Estimates, from a fitted model

# ML-estimated dielectric constant
AgTa0.6Nb0.4O3, 410
Mn2Sr3B2O10, 14
K2S4O13, 5.4
Zr3PtBa4O12, 27
AgAsC, 8
Sm0.78Lu0.22VO4, 12
AgBiSeWO8, 25
AlCaSe5Ta, 24